Learned estimates of DFT results for possibly hypothetical materials (not calculations):

When Sr2CrO5 in C2/m is calculated with ML-HSE06 hybrid DFT, the static relative permittivity is 9.5.

We ran ML-r2SCAN and r2SCAN+rVV10 on CdC2O2N2H6Br2 in P-1 and found that its static relative permittivity is 5.51.

When Ag2FeGeS4 in Pmn21 is calculated with ML-r2SCAN and r2SCAN+rVV10, the static relative permittivity is 9.4.

When RuHgRb3Cl9 in R-3m is calculated with ML-r2SCAN+rVV10 and HSE06, the static relative permittivity is 7.1.

We ran ML-r2SCAN meta-GGA on ScCoCu2O5 in C2/m and found that its static relative permittivity is 15.8.

When ZnSrBaS3 in Cmcm is calculated with ML-r2SCAN meta-GGA, the static relative permittivity is 12.2.

When Y2IrO5 in P212121 is calculated with ML-r2SCAN+U and PBEsol+U, the static relative permittivity is 20.0.

We ran ML-r2SCAN meta-GGA on Ba2Ti3Cd2CO12 in R-3c and found that its static relative permittivity is 22.9.

When Ti4La4PbO15 in P-3c1 is calculated with ML-r2SCAN meta-GGA, the static relative permittivity is 104.

We ran ML-r2SCAN meta-GGA on Zn2Sr2O2TeSe in P3m1 and found that its static relative permittivity is 10.8.

We ran ML-r2SCAN meta-GGA on Cu5Pu2O9 in I4/mmm and found that its static relative permittivity is 14.2.

When Mn6MgO12 in Cc is calculated with ML-r2SCANh, the static relative permittivity is 12.8.

When Rb2Ge6O13 in C2/m is calculated with ML-r2SCAN meta-GGA, the static relative permittivity is 9.6.

When AgAlSiSe4 in I-4 is calculated with ML-r2SCANh, the static relative permittivity is 8.0.

When Sc2Zn2O5 in Pnnm is calculated with ML-r2SCAN+U and HSE06, the static relative permittivity is 15.3.

When KZn(CO3)(OH) in Pmn21 is calculated with ML-r2SCAN meta-GGA, the static relative permittivity is 6.04.

We ran ML-r2SCAN+rVV10 and HSE06 on ZnGdFrS3 in Cmcm and found that its static relative permittivity is 10.4.

When PdCaKF5 in P-1 is calculated with ML-r2SCAN+U and HSE06, the static relative permittivity is 5.72.

When Ca2PdF6 in Cmce is calculated with ML-r2SCAN meta-GGA, the static relative permittivity is 6.7.

We ran ML-r2SCAN+U and HSE06 on Nb2MnO6 in C2/c and found that its static relative permittivity is 22.2.

When Ca2O5S in C2/m is calculated with ML-r2SCAN and HSE06, the static relative permittivity is 7.6.

We ran ML-r2SCAN and r2SCAN+rVV10 on SnPb9O11 in P4 and found that its static relative permittivity is 17.9.

When Mg31ZnO32 in P4/mmm is calculated with ML-r2SCAN meta-GGA, the static relative permittivity is 9.9.

We ran ML-r2SCAN meta-GGA on Sc5Ac2KTe2O17 in P21/c and found that its static relative permittivity is 17.2.